Surrogate-model predictions

Within estimated HSE06, a cobalt interstitial next to an oxygen interstitial in InGaZnO4 in P2/m (an ordered alloy) is found to have a stabilization energy of the pair in Co_i(+2) + O_i(0) → Co_i–O_i(+2) of 0.31 eV. Within ML-predicted HSE06, a complex of iodine substituting for oxygen and lanthanum substituting for zirconium in monoclinic ZrO2 in P21/c is found to have a defect-pair binding energy for I_O(+3) + La_Zr(+1) → I_O–La_Zr(+4) of 1.06 eV. Interstitial Cu next to interstitial O in 4H-SiC was studied in estimated HSE06, where its binding energy (positive if they attract) (Cu_i(+1) + O_i(-2) → Cu_i–O_i(-1)) equals 1.55 eV. A complex of one Sn atom in place of a host Si atom and interstitial K at nearest-neighbour separation in SiGe, ordered as zinc blende (the real alloy is random) was studied in ML-predicted HSE06, where its binding energy with pair and constituents neutral equals 0.11 eV. A complex of substitutional cadmium on the gallium sublattice and a Cl_i interstitial in wurtzite GaN in P63mc was studied in ML-HSE06, where its pair binding energy for a Fermi level at the valence band's top equals 0.47 eV. Within ML-predicted HSE06, Sn occupying one C site immediately neighbouring the Li interstitial in C in Fd-3m is found to have an association energy for Sn_C(0) + Li_i(0) → Sn_C–Li_i(0) of 1.37 eV. Within ML-estimated HSE06, the As_O substitutional defect directly beside one F atom in an interstitial position in zircon-type HfSiO4 is found to have a reaction energy gain for As_O(+1) + F_i(-1) → As_O–F_i(0) of 1.91 eV. Within ML-HSE06, Be on Ti's site next to Sc on Ti's site in antiferrodistortive SrTiO3 is found to have a binding energy evaluated at the host's own trapped hole's level of 0.43 eV. W at a Ge site beside an As atom occupying a Ge site in argutite (GeO2) was studied in ML-estimated HSE06, where its binding energy of the neutral pair equals 0.75 eV. One In atom in place of a host Ga atom paired with the Nb_Ga substitutional defect at nearest-neighbour distance in zinc-blende GaAs in F-43m was studied in ML-estimated HSE06, where its binding energy of the pair in charge state 0 equals 0.06 eV. Within ML-HSE06, one Hf atom in place of a host Si atom next to a single Si interstitial in alpha-quartz SiO2 in P3221 is found to have a binding energy for Hf_Si(0) + Si_i(-1) → Hf_Si–Si_i(-1) of 1.06 eV. Al on the B site next to a La_B substitution in zinc-blende BAs was studied in ML-estimated HSE06, where its pair binding energy at total charge +1 equals -0.05 eV.